ML-r2SCAN gives Pb6Sn2Ta9Sc3 (space group P-6m2) a mean linear CTE at room temperature of 9 ppm/°C. ML-r2SCAN, quasi-harmonic to first order predicts that Lu2Ba2O5 (space group Ima2) has a r²SCAN orientation-averaged coefficient of linear thermal expansion at room temperature of 9 ppm/°C.